Formula & Symmetry & System & Method & Remark & Result \\
\hline
KSn$_2$Se$_4$ & Cm, No. 8 & - & ML-r2SCAN meta-GGA & - & electronic permittivity by r2SCAN 5.70 \\
HgGa$_4$P$_4$Se & R3m, No. 160 & C substituting for P & ML-r2SCAN+rVV10 with HSE06 band edges & further charges may be stable & transition level above valence band (0/-1) 0.02 eV \\